Ti5Ag in Cmmm, (010) surface by ML-PBEsol -> workfunction 4.12 eV